Estimated by a model fitted to DFT

Sr3SiO5 (110) (P4/ncc)/YScO3 (110) (Pnma) by estimated r2SCAN+rVV10 -> ideal work of separation (W_sep) 1.69 J m⁻²
AlP (110) (F-43m)/LiBr (110) (Fm-3m) by estimated r2SCAN+rVV10 -> ideal work of separation (W_sep) 0.85 J m⁻²
AuZn (100) (Pm-3m)/Sb2TeSe2 (0001) (R3m) by estimated r2SCAN+rVV10 (remark: this method failed a lab check: work of separation) -> ideal work of separation (W_sep) 0.7 J m⁻²
NiSi2 (111) (Fm-3m)/BaZnF4 (010) (Cmc2_1) by estimated r2SCAN+rVV10 (remark: this method failed a lab check: work of separation) -> ideal work of separation (W_sep) 0.42 J m⁻²
Ta2GaC (0001) (P6_3/mmc)/Ag (110) (Fm-3m) by estimated r2SCAN+rVV10 -> ideal work of separation (W_sep) 3.13 J m⁻²
TiN (100) (Fm-3m)/NbC (100) (Fm-3m) by estimated r2SCAN+rVV10 -> ideal work of separation (W_sep) 1.27 J m⁻²
I4/mmm In(110) on P-6m2 NbN(10-10) by estimated r2SCAN+rVV10 -> ideal work of separation (W_sep) 1.17 J m⁻²
Ta2B (101) (I4/mcm)/Ti2GaN (0001) (P6_3/mmc) by estimated r2SCAN+rVV10 -> ideal work of separation (W_sep) 4.57 J m⁻²
P63/mmc Tc(10-10) on P6/mmm SrAg5(11-21) by estimated r2SCAN+rVV10 -> ideal work of separation (W_sep) 2.6 J m⁻²
Ru (0001) (P6_3/mmc)/VH2 (111) (Fm-3m) by estimated r2SCAN+rVV10 -> ideal work of separation (W_sep) 3.65 J m⁻²
Ti6O (0001) (P-31c)/ZnS (111)B (F-43m) by estimated r2SCAN+rVV10 (remark: this method failed a lab check: work of separation) -> ideal work of separation (W_sep) 3 J m⁻²
Co2FeAl (100) (Fm-3m)/NdSb (100) (Fm-3m) by estimated r2SCAN+rVV10 -> ideal work of separation (W_sep) 2.4 J m⁻²
ScPd3 (110) (Pm-3m)/Hf3Si2 (100) (P4/mbm) by estimated r2SCAN+rVV10 -> ideal work of separation (W_sep) 4.46 J m⁻²
Y2C (10-14) (R-3m)/Ni (100) (Fm-3m) by estimated r2SCAN+rVV10 -> ideal work of separation (W_sep) 3.06 J m⁻²
P6/mmm TiB2(10-12) on I4/mmm Pt2Si(100) by estimated r2SCAN+rVV10 -> ideal work of separation (W_sep) 3.58 J m⁻²
Na(110) on Li2O(110) (antifluorite structure) by estimated r2SCAN+rVV10 (remark: this method failed a lab check: a work of adhesion's change between two substrates) -> separation work 0.4 J m⁻²